formula; symmetry; theory; result
Sr15PoO17; Pmm2, orthorhombic; ML-HSE06 hybrid DFT; sub-bandgap reflectance 0.095
BaSrCa2SnGe; P-3m1, trigonal; ML-r2SCAN meta-GGA; reflectance at a wavelength of 633 nm 44.3 %
LaPt3B2; P6/mmm, hexagonal; ML-r2SCAN meta-GGA; interband contribution to ε2 at 5 eV 8.8
BaSb2O4; C2/m, monoclinic; ML-r2SCAN+rVV10 and r2SCAN; summed IR intensity ΣI_IR 5437 km/mol
ZrFe5Sb; P4/mmm, tetragonal; ML-r2SCAN meta-GGA; reflectance at a wavelength of 450 nm 52.8 %
Ra2BaIrO6; R-3, rhombohedral; ML-r2SCAN meta-GGA; Poisson's coefficient ν 0.369
Sc2LiSi3; Cm; ML-r2SCAN meta-GGA; interband contribution to ε2 at 0.5 eV 46
Ag3Au4Al; P4/mmm; ML-r2SCAN meta-GGA; DOS(EF) (with SOC) 0.264 per eV per atom
Rb2Bi15O32; R-3; ML-r2SCAN meta-GGA; volume 16.0 Å³/atom
CeCr(TaO4)2; P-3; ML-r2SCAN+U shifted to the HSE06 gap; direct-transition absorption onset at α = 10 × 10⁴ cm⁻¹ 6.12 eV
Ba2LaTaO6; C2/m, monoclinic; ML-r2SCAN, of the electrons alone, at long wavelengths; index of refraction 2.07
In2BAs3O12; P6_3/m, hexagonal; ML-HSE06 hybrid DFT; index of refraction 1.69